{"formula": "PbMgK2", "sg": "Cmcm", "xc": "ML-hybrid DFT (HSE06)", "estimated band gap [eV]": 0.16}